ML estimates for real and hypothetical materials (not simulated directly)

* NaSr2SmTi4O12 (P-42m): ML-DFT (r2SCAN) density-of-states mass of conduction electrons 1.9 m₀
* TbMg2H7 (P41212): ML-DFT (r2SCAN) density-of-states mass of conduction electrons 3 m₀